We take the ML-estimated Young's modulus of barium iron aluminum oxide (BaFe2Al2O7) to be 110 gigapascals. A: zirconium cobalt phosphide (ZrCoP) has an ML-estimated Young's modulus of 293 gigapascals. Here, nickel carbide (Ni2C) has an ML-estimated Young's modulus of 133 GPa. Recall: the ML-estimated elastic modulus E of B2Ti0.35Zr0.65 is 538 GPa.